Predictions of a model fitted to DFT for real and hypothetical materials:

When monoclinic Ba1 O9 Sn2 Te1 (space group No. 4) is calculated with ML-r²SCAN, the hole effective mass mh* is 9.7 mₑ. When monoclinic Ce3 Fr6 Li6 Se8 Te4 (space group No. 12) is calculated with ML-r2SCAN+rVV10, the hole effective mass mh* is 2.09 mₑ.